Estimates for ideal, clean interfaces

Task: estimate the ML-predicted r²SCAN+rVV10 result for P6422 TaSi2(10-11) on Im-3m Mo(100).
Answer: separation work 4.9 J/m²

Q: What does ML-predicted r²SCAN+rVV10 give for cubic Pd(100) on an orthorhombic AlInN2(100) [wurtzite (11-20)] substrate (remark: this method failed a lab check: work of separation)?
A: The separation work is 2.6 J/m².

Q: What does ML-predicted r²SCAN+rVV10 give for C2 Ni5Ge3(100) on F-43m LuNiSb(110) (remark: this method failed a lab check: work of separation)?
A: The separation work is 2.7 J/m².

Task: estimate the ML-predicted r²SCAN+rVV10 result for rhombohedral B6O(0001) on a hexagonal LaBr3(10-10) substrate.
Answer: separation work 0.5 J/m²

Task: estimate the ML-predicted r²SCAN+rVV10 result for cubic HfRu(110) on a hexagonal LaGa2(10-12) substrate.
Answer: separation work 2.6 J/m²

Task: estimate the ML-predicted r²SCAN+rVV10 result for tetragonal Gd2BiO2(001) on a tetragonal Pt2Si(100) substrate.
Answer: separation work 2.9 J/m²

Q: What does ML-predicted r²SCAN+rVV10 give for Cmcm TaB(010) on P-3m1 Ta2C(0001)?
A: The separation work is 6.3 J/m².

Task: estimate the ML-predicted r²SCAN+rVV10 result for cubic Ca3PN(100) on a tetragonal Ag2BaGeS4(001) substrate.
Answer: separation work 0.8 J/m²

Q: What does ML-predicted r²SCAN+rVV10 give for orthorhombic TiSi(110) on an orthorhombic CaCl2(110) substrate (remark: this method failed a lab check: work of separation)?
A: The separation work is 0.5 J/m².

Task: estimate the ML-predicted r²SCAN+rVV10 result for rhombohedral Sb(0001) on an orthorhombic CrB(021) substrate.
Answer: separation work 2.3 J/m²

Q: What does ML-predicted r²SCAN+rVV10 give for Fm-3m GeTe(111) on R-3 MgPdF6(0001)?
A: The separation work is 2.1 J/m².

Q: What does ML-predicted r²SCAN+rVV10 give for hexagonal YCo5(11-21) on a cubic Cr3Si(100) substrate?
A: The separation work is 4.5 J/m².

Q: What does ML-predicted r²SCAN+rVV10 give for cubic ThTe(110) on an orthorhombic Ti2Se(110) substrate?
A: The separation work is 2.1 J/m².

Task: estimate the ML-predicted r²SCAN+rVV10 result for cubic Ag(110) on a cubic GaSb(110) substrate (remark: this method failed a lab check: work of separation).
Answer: separation work 1.1 J/m²

Q: What does ML-predicted r²SCAN+rVV10 give for cubic Pd3Sn(100) on a cubic ZrW2(100) substrate?
A: The separation work is 5.1 J/m².

Task: estimate the ML-predicted r²SCAN+rVV10 result for R-3 CrBr3(0001) on P63/mmc WSe2(0001).
Answer: separation work 0.3 J/m²

Task: estimate the ML-predicted r²SCAN+rVV10 result for cubic ZnSe(111)A on a trigonal La2O2S(0001) substrate.
Answer: separation work 0.9 J/m²

Q: What does ML-predicted r²SCAN+rVV10 give for hexagonal Nb2AlC(0001) on a cubic SrO(100) substrate (remark: this method failed a lab check: work of separation)?
A: The separation work is 1.2 J/m².

Q: What does ML-predicted r²SCAN+rVV10 give for hexagonal Lu(0001) on an orthorhombic Zr2Se(010) substrate?
A: The separation work is 2.8 J/m².

Q: What does ML-predicted r²SCAN+rVV10 give for tetragonal Nb5Ge3(110) on a cubic NdCd(100) substrate?
A: The separation work is 3 J/m².

Q: What does ML-predicted r²SCAN+rVV10 give for cubic CaF2(111) on a trigonal Pr2O2S(0001) substrate?
A: The separation work is 1.5 J/m².

Q: What does ML-predicted r²SCAN+rVV10 give for tetragonal Ti3Ge(101) on a cubic ScAl3(111) substrate?
A: The separation work is 2.9 J/m².

Task: estimate the ML-predicted r²SCAN+rVV10 result for I4/mmm MoSi2(101) on I41/a CaWO4(001) (remark: this method failed a lab check: work of separation).
Answer: separation work 0.6 J/m²

Q: What does ML-predicted r²SCAN+rVV10 give for orthorhombic Cu3Sn(001) on a tetragonal MgGeAs2(110) substrate (remark: this method failed a lab check: work of separation)?
A: The separation work is 1.2 J/m².

Task: estimate the ML-predicted r²SCAN+rVV10 result for orthorhombic PtSi(101) on an orthorhombic DyCl3(010) substrate (remark: this method failed a lab check: work of separation).
Answer: separation work 0.6 J/m²

Task: estimate the ML-predicted r²SCAN+rVV10 result for tetragonal ZrS(001) on a cubic AlP(100) substrate (remark: this method failed a lab check: work of separation).
Answer: separation work 0.5 J/m²

Task: estimate the ML-predicted r²SCAN+rVV10 result for cubic Rh(110) on a hexagonal Ti5Si3(10-10) substrate.
Answer: separation work 6.2 J/m²

Q: What does ML-predicted r²SCAN+rVV10 give for tetragonal Nb4O5(100) on a cubic HfMo2(110) substrate?
A: The separation work is 3.9 J/m².

Task: estimate the ML-predicted r²SCAN+rVV10 result for hexagonal NdGa2(0001) on a tetragonal Pd4Se(001) substrate.
Answer: separation work 3.8 J/m²

Task: estimate the ML-predicted r²SCAN+rVV10 result for orthorhombic HfTe5(010) on a hexagonal LiPd(10-10) substrate.
Answer: separation work 1.4 J/m²

Task: estimate the ML-predicted r²SCAN+rVV10 result for tetragonal Sn(110) on a tetragonal LaCuOS(101) substrate (remark: this method failed a lab check: work of separation).
Answer: separation work 0.7 J/m²

Q: What does ML-predicted r²SCAN+rVV10 give for orthorhombic V3B4(001) on a cubic Ge(110) substrate (remark: this method failed a lab check: work of separation)?
A: The separation work is 3.8 J/m².